Rough figures, taken from calculations and perturbed at random.

The predicted transition level above valence band (+2/+1) for a Ca–Si defect pair (Ca<sub>Al</sub>–Si<sub>Al</sub>) in α-Al<sub>2</sub>O<sub>3</sub>, using approximate HSE06, is about 0.6 eV.
Note that the approximate HSE06 transition level above valence band (+1/0) for a Hf–vacancy defect pair (Hf<sub>Al</sub>–V<sub>O</sub>) in rhombohedral perovskite LaAlO<sub>3</sub> is 4.50 eV.
In approximate r2SCAN, the metastable transition level above valence band (0/-1) associated with a P–Si defect pair (P<sub>Ge</sub>–Si<sub>Ge</sub>) in alpha-quartz GeO<sub>2</sub> (P3<sub>1</sub>21) (remark: P_Ge–Si_Ge(-1) has rearranged away from the named sites; the host may rearrange around P_Ge–Si_Ge(-1)) is 3.73 eV.
Within approximate r2SCAN, the solute-vacancy binding energy (positive if they attract) for Ga migration by the vacancy mechanism in Ti (P63/mmc, hcp, on Ti's site, paired with a vacancy of Ti) comes to about 0.1 eV.
In the approximate r2SCAN description of B diffusing interstitially in W, the migration barrier (in all three dimensions) is 1.71 eV.
As for diffusion of the Mo<sub>Ta</sub>-V<sub>Ta</sub> complex in cubic Ta (Im-3m, bcc), the vacancy formation energy with approximate r2SCAN comes out at 3.78 eV.
Within the approximate r2SCAN approximation, the transition level above valence band (0/-1) for Al on the Sn site in rutile SnO<sub>2</sub> (P4<sub>2</sub>/mnm) takes the value -0.2 eV.
The value we adopt for the approximate r2SCAN segregation energy (from the interior of GaAs) of the Al<sub>0.5</sub>Ga<sub>0.5</sub>As/GaAs(001) heterojunction with an interfacial C_As defect (0.78×10¹⁴ per cm²) is about -0.35 eV.
Going by approximate HSE06, the migration barrier (within the (0 0 1) plane) for Ge diffusing interstitially in hexagonal SiC (P6<sub>3</sub>mc, 4H, q=0) should be 2.15 eV.
[approximate HSE06 (VASP, unrelaxed)] The shift of the electron barrier for Sn for Si in plane 3 (site 1, with 4 Si as neighbours) at a contact of amorphous Ni0.50Si0.50 on Si, sample 3 is 0.03 eV.
Q: What is the approximate HSE06 transition level above valence band (-3/-4) for a C–vacancy defect pair (C<sub>N</sub>–V<sub>Al</sub>) in AlN (remark: C_N–v_Al(-4) may not be converged; C_N–v_Al can rearrange into a lower defect)? A: about 5.0 eV.
In this work, the conduction offset (film less substrate) for CdO(100) grown on Li<sub>2</sub>O(111) at the approximate r2SCAN+rVV10 with HSE06 band edges level is -4.9 eV.
Within approximate HSE06, the binding energy (positive if they attract) (between neutral defects) for a Be–Mg defect pair (Be<sub>Al</sub>–Mg<sub>Al</sub>) in AlN comes to 0.7 eV.
